Machine-learning estimates, not calculations

ML-predicted r2SCAN+rVV10 gives P63/mcm Sc5Si3(0001) covered by Fm-3m gold(110) a work of separation (WoS) of 3.99 J m-2. ML-predicted r2SCAN+rVV10 predicts that C2/c Pd5B2(201) covered by P4/mmm CoPt(101) has a work of separation (WoS) of 3.33 J m-2. ML-predicted r2SCAN+rVV10 gives the Cu3Au(111)/scheelite-type calcium tungstate (001) interface (remark: this method failed a lab check: a work of adhesion's change between two substrates) an interfacial cleavage energy of 0.46 J m-2. ML-predicted r2SCAN+rVV10 predicts that Cmce gallium(001) covered by P63/mmc ruthenium(0001) has a work of separation (WoS) of 3.54 J m-2.